Estimated by a model fitted to DFT

1. SrPd5(10-10) (P6/mmm)/SrAgP(10-10) (P6_3/mmc) interface: ML-estimated r2SCAN+rVV10 (remark: this method failed a lab check: work of separation) work of separation per unit area 2.52 J m⁻²
2. PbBr2(100) (Pnma)/SiO2(001) (P4_12_12) interface: ML-estimated r2SCAN+rVV10 work of separation per unit area 1.65 J m⁻²
3. TaN(100) (Fm-3m)/Nb3B2(110) (P4/mbm) interface: ML-estimated r2SCAN+rVV10 work of separation per unit area 3.97 J m⁻²
4. TiSe2(0001) (P-3m1)/ZrTe(11-20) (P-6m2) interface: ML-estimated r2SCAN+rVV10 work of separation per unit area 0.86 J m⁻²
5. IrO2(110) (P4_2/mnm)/SrSe(100) (Fm-3m) interface: ML-estimated r2SCAN+rVV10 (remark: this method failed a lab check: work of separation) work of separation per unit area 1.12 J m⁻²
6. Ru7B3(0001) (P6_3mc)/Na2O(111) (Fm-3m) interface: ML-estimated r2SCAN+rVV10 (remark: this method failed a lab check: work of separation) work of separation per unit area 1.6 J m⁻²
7. C(0001) (P6_3/mmc)/Ba3V2O8(0001) (R-3m) interface: ML-estimated r2SCAN+rVV10 (remark: this method failed a lab check: work of separation) work of separation per unit area 0.3 J m⁻²
8. I4/mmm ZrAl3(101) on R-3m Ti5Al2C3(0001): ML-estimated r2SCAN+rVV10 work of separation per unit area 3.49 J m⁻²
9. PdGe(011) (Pnma)/Ti2O(10-10) (P-3m1) interface: ML-estimated r2SCAN+rVV10 work of separation per unit area 3.42 J m⁻²
10. Ac(100) (Fm-3m)/Ta(111) (Im-3m) interface: ML-estimated r2SCAN+rVV10 work of separation per unit area 2.85 J m⁻²
11. Be(0001) (P6_3/mmc)/W(110) (Im-3m) interface: ML-estimated r2SCAN+rVV10 work of separation per unit area 4.56 J m⁻²
12. Sb(0001)–ζ-Fe2N-structured V2C(110) interface: ML-estimated r2SCAN+rVV10 (remark: this method has passed no lab check, and failed one on pairs that react) interface separation energy 2.03 J m⁻²
13. MoP(10-10) (P-6m2)/MoO2(100) (P4_2/mnm) interface: ML-estimated r2SCAN+rVV10 work of separation per unit area 1.04 J m⁻²
14. I4/mmm In(001) on Im-3m Fe(110): ML-estimated r2SCAN+rVV10 work of separation per unit area 2.53 J m⁻²
15. As2Te3(100) (C2/m)/PrOI(001) (P4/nmm) interface: ML-estimated r2SCAN+rVV10 work of separation per unit area 0.16 J m⁻²
16. Fddd TiSi2(001) on P63/mmc LaSeF(10-10): ML-estimated r2SCAN+rVV10 (remark: this method failed a lab check: work of separation) work of separation per unit area 0.91 J m⁻²